formula  space group  method  shear modulus [GPa]
Rh₂IrIn₄  R-3m, No. 166  ML-r²SCAN  49.1
MnCoSb₂  P-3m1, No. 164  ML-r²SCAN  50